A fitted model's guesses

## CaPdCuAl (R3m), (01-12) surface
ML-RPBE results
E_ads(C) from RPBE: 2.90 eV

## Fm-3m CaSe(100) on Pnma GeS(100)
ML-r2SCAN+rVV10 results
remark: this method failed a lab check
interface separation energy: 0.43 J m⁻²

## Be7CuTe6O2 (R-3m), (10-11) surface
ML-r2SCAN+rVV10 results
E_surf: 0.43 J m⁻²

## AlAs1−xPx (x = 0.5625)/Zn0.125Mg0.875S0.625Te0.375 interface on GaAs(110)
ML-HSE06 + SOC results
remark: this method failed a lab check
VBM of AlAs0.4375P0.5625 relative to Zn0.125Mg0.875S0.625Te0.375: 0.21 eV

## I-42d CuInS2(101)/P4_2/mnm MgF2(110) heterojunction
ML-r2SCAN+rVV10 with HSE06 band edges results
VBM of CuInS2 relative to MgF2: 5.77 eV

## Pcca BiGaO3(001)/Pm-3m SrTiO3(110) heterojunction
ML-r2SCAN+rVV10 with HSE06 band edges results
VBM of BiGaO3 relative to SrTiO3: 0.64 eV

## non-crystalline Sb0.26Te0.11S0.63
ML-r2SCAN with HSE06's shift results
remark: a learned potential made the glass; this method failed a lab check
estimated Tauc band gap: 1.35 eV

## non-crystalline Si0.79Sc0.18Al0.03O1.895
ML-r²SCAN results
remark: a learned potential made the glass
formation energy per atom: -3.03 eV per atom

## cubic Cd3HgTe4 (P-43m), K_i center, under the most favorable growth conditions for the defect
ML-r2SCAN+rVV10 with HSE06 band edges results
remark: further charges may be stable
formation energy with the Fermi level at midgap: 1.04 eV

## Ho2In2Co8B5 (P321)
ML-r²SCAN results
unscreened plasma frequency: 1.82 eV

## La3PtSi2 (Pnma), (410) surface
ML-RPBE results
E_ads(H) from RPBE: -0.73 eV

## In solute in hcp Co at 650 K
ML-r²SCAN results
free energy of solute segregation to grain boundaries: -0.59 eV

## triclinic Sn3SrGe4Te4Se4 (P-1), temperature: 300
ML-r2SCAN+rVV10 results
mean κ_lat at room temperature with no phonon–isotope scattering (r2SCAN phonon BTE): 0.74 W/(m K)

## monoclinic Mo4Ag12O17 (P2/m)
ML-r²SCAN results
elastic shear modulus: 13.1 GPa

## monoclinic Au4InSc3O12 (C2/m)
ML-r²SCAN results
B0: 151 GPa

## orthorhombic BiY3O6 (Cmc2_1)
ML-r2SCAN+rVV10 results
ΔEf: -3.22 eV per atom

## monoclinic In5Ir2La4 (P2/m), (100) face
ML-r²SCAN results
E_surf: 0.81 J m⁻²

## rhombohedral AlAc3CaO8 (R-3m)
ML-r²SCAN results
average electron effective mass: 2.01 m_e

## triclinic Ga11ZnHfAs13 (P1)
ML-G0W0 with spin-orbit coupling results
estimated energy band gap: 1.33 eV

## tetragonal VZnMg6O8 (P4/mmm), (111) face, from the bulk band edges
ML-HSE06 results
VBM depth below vacuum: 3.21 eV

## orthorhombic Pd2C (Pnnm)
ML-r²SCAN results
unscreened plasma frequency: 4.52 eV

## orthorhombic In8As8Se21S3 (Imm2), carriers: electrons
ML-HSE06 with spin-orbit coupling where it matters, over all directions results
average electron effective mass: 0.32 m_e

## monoclinic AmTl3S3 (P2_1/m)
ML-r²SCAN results
estimated energy band gap: 0.03 eV

## V3Sn/Si(111) Schottky junction, with interfacial B
ML-r2SCAN with HSE06 band edges results
remark: this method failed a lab check
n-type Schottky barrier height: 0.39 eV